Estimated by a model fitted to DFT

crystal & method & interfacial work of separation [J/m2] \\
\hline
R3m NiS(11-20) on P-3m1 Ta2C(01-11) & surrogate r2SCAN+rVV10 & 3.1 \\
film of hexagonal C(0001) on TiGe2(010) & surrogate r2SCAN+rVV10 & 0.4 \\